These calculated values have been blurred a little, so none is exact

| Formula | Symmetry | System | Theory | Remark | Result |
|---|---|---|---|---|---|
| BN | F-43m | Be on B's site next to C on B's site | approximate HSE | - | complex binding energy (isolated defects minus complex) for neutral defects 6.05 eV |
| hexagonal La2O3 | P-3m1 | Hf on La's site next to interstitial O | approximate HSE | the host may rearrange around Hf_La–O_i(-3) | complex binding energy (isolated defects minus complex) for n-type limit, EF = Ec 0.68 eV |
| HfO2 | Pca2_1 | silicon–oxygen defect pair (Si_Hf–O_i) | approximate HSE | - | ε(0/2-) − Ev 2.68 eV |
| α-quartz SiO2 | P3221 | Sn on Si's site next to interstitial Cu | approximate HSE | - | ε(2+/+) − Ev 1.69 eV |
| corundum (Al2O3) | - | nitrogen–vacancy defect pair (N_O–Va_Al) | approximate HSE | N_O–v_Al can rearrange into a lower defect | ε(0/-) − Ev 2.32 eV |
| zircon-type ZrSiO4 | - | nitrogen–phosphorus defect pair (N_O–P_Si) | approximate HSE | - | ε(+/0) − Ev 2.2 eV |
| anatase (TiO2) | - | magnesium–yttrium defect pair (Mg_Ti–Y_Ti) | approximate HSE | - | complex binding energy (isolated defects minus complex) for n-type limit, EF = Ec -0.3 eV |
| HfZrO4 | Pc | Ga on Hf's site next to Ta on Hf's site, an ordered alloy | approximate HSE | - | complex binding energy (isolated defects minus complex) for Ga_Hf′ + Ta_Hf^• ⇌ (Ga_Hf-Ta_Hf)^× 0.19 eV |
| wurtzite GaN | - | phosphorus–hydrogen defect pair (P_N–H_i) | approximate HSE | - | complex binding energy (isolated defects minus complex) for P_N^× + H_i^• ⇌ (P_N-H_i)^• -0.22 eV |
| wurtzite ZnO | P6_3mc | nitrogen–hydrogen defect pair (N_O–H_i) | approximate HSE | - | complex binding energy (isolated defects minus complex) for N_O^× + H_i^• ⇌ (N_O-H_i)^• 0.22 eV |
| cubic In2O3 | - | hafnium–vacancy defect pair (Hf_In–Va_O) | approximate HSE | - | complex binding energy (isolated defects minus complex) for Hf_In^• + Va_O^•• ⇌ (Hf_In-Va_O)^••• -1.49 eV |
| WSe2 | P63/mmc | N migration by the interstitial mechanism, bulk 2H, charge 0, unpaired electrons: 1 | approximate r²SCAN | - | migration barrier in the (0 0 1) plane 1.85 eV |
| C | Fd-3m | nitrogen–oxygen defect pair (N_C–O_C) | approximate HSE | - | ε(0/-) − Ev 4.46 eV |
| Si-I | - | carbon-vacancy complex (C_Si–Va_Si) | approximate HSE | - | complex binding energy (isolated defects minus complex) for C_Si^× + Va_Si^× ⇌ (C_Si-Va_Si)^× 0.06 eV |
| 4H-SiC | - | phosphorus–vacancy defect pair (P_C–Va_Si) | approximate HSE | P_C–v_Si(0) can rearrange into a lower defect; P_C–v_Si(-1) can rearrange into a lower defect; P_C–v_Si can rearrange into a lower defect | Ec − ε(0/-) 1.85 eV |
| monoclinic ZrO2 | P2_1/c | calcium–gallium defect pair (Ca_Zr–Ga_Zr) | approximate HSE | the host may rearrange around Ca_Zr–Ga_Zr(+1); a lower state of Ca_Zr–Ga_Zr(+1) may be missing; the host may rearrange around Ca_Zr–Ga_Zr(0) | ε(+/0) − Ev 0.05 eV |
| MgO | Fm-3m | Na on Mg's site next to Na on Mg's site | approximate HSE | - | complex binding energy (isolated defects minus complex) for Na_Mg^× + Na_Mg^× ⇌ (Na_Mg-Na_Mg)^× 0.07 eV |
| diamond-cubic Ge | - | carbon-vacancy complex (C_Ge–Va_Ge) | approximate HSE | - | complex binding energy (isolated defects minus complex) for C_Ge^× + Va_Ge′′ ⇌ (C_Ge-Va_Ge)′′ 0.24 eV |
| InGaZnO4 | P2/m | Ga on Zn's site next to a vacancy of In, an ordered alloy | approximate HSE | Ga_Zn–v_In(+2) can rearrange into a lower defect; the host may rearrange around Ga_Zn–v_In(+2); a lower state of Ga_Zn–v_In(+2) may be missing; Ga_Zn–v_In can rearrange into a lower defect; the host may rearrange around v_In(0) | complex binding energy (isolated defects minus complex) for Ga_Zn^• + Va_In^× + h⁺ ⇌ (Ga_Zn-Va_In)^•• 0.98 eV |
| zincblende AlAs | F-43m | palladium interstitial migration, q = 0 | approximate r²SCAN | The lowest form's or the saddle's largest moves, in the smaller cell and then in HSE06, add up to over 0.8 Å, so HSE06's value is less sure | migration barrier for 3D percolation 0.39 eV |
| Y3Al5O12 | Ia-3d | Ni migration by the interstitial mechanism, garnet, charge +2, unpaired electrons: 2 | approximate r²SCAN | - | migration barrier for 3D percolation 0.74 eV |
| cubic Sc2O3 | Ia-3 | vacancy of O next to a vacancy of O | approximate HSE | - | Ec − ε(3+/2+) 1.74 eV |
| zincblende GaAs | - | tin–vacancy defect pair (Sn_Ga–Va_Ga) | approximate HSE | Sn_Ga–v_Ga can rearrange into a lower defect | ε(0/-) − Ev 0.84 eV |
| alpha-quartz GeO2 | P3_121 | hafnium–phosphorus defect pair (Hf_Ge–P_Ge) | approximate HSE | - | complex binding energy (isolated defects minus complex) for Hf_Ge^× + P_Ge^• ⇌ (Hf_Ge-P_Ge)^• 0.62 eV |
| wurtzite AlN | P6_3mc | carbon–zinc defect pair (C_N–Zn_Al) | approximate HSE | C_N–Zn_Al(+3) has rearranged away from the named sites | complex binding energy (isolated defects minus complex) for C_N^••• + Zn_Al^× ⇌ (C_N-Zn_Al)^••• 3.46 eV |
| α-SnO | P4/nmm | oxygen divacancy (Va_O–Va_O) | approximate HSE | - | complex binding energy (isolated defects minus complex) for p-type limit, EF = Ev -0.34 eV |
| bulk 2H-MoS2 | P6_3/mmc | palladium interstitial migration, q = 0 | approximate r²SCAN | - | migration barrier in the (0 0 1) plane 0.4 eV |
| rhombohedral LaAlO3 | R-3c | magnesium–magnesium defect pair (Mg_Al–Mg_Al) | approximate HSE | the host may rearrange around Mg_Al–Mg_Al(0) | complex binding energy (isolated defects minus complex) for neutral defects 0.32 eV |
| β-Si3N4 | P63/m | B on Si's site next to Mg on Si's site | approximate HSE | the host may rearrange around B_Si–Mg_Si(+1) | ε(+/0) − Ev 0.11 eV |
| cubic Y2O3 | Ia-3 | Si on Y's site next to Zr on Y's site | approximate HSE | - | complex binding energy (isolated defects minus complex) for Si_Y^•• + Zr_Y^• ⇌ (Si_Y-Zr_Y)^••• 0.15 eV |
| CuAu-I ordered In0.5Ga0.5As | P-4m2 | tellurium–vacancy defect pair (Te_As–Va_In), ordered alloy | approximate HSE | - | ε(-/2-) − Ev -0.74 eV |
| tetragonal SrTiO3 | I4/mcm | magnesium–vacancy defect pair (Mg_Ti–Va_Sr) | approximate HSE | sensitive to the host's soft mode; the perfect host can distort, which the reference lacks; the host may rearrange around Mg_Ti–v_Sr(0); the host may rearrange around Mg_Ti(0); the host may rearrange around v_Sr(0) | complex binding energy (isolated defects minus complex) for neutral defects 0.49 eV |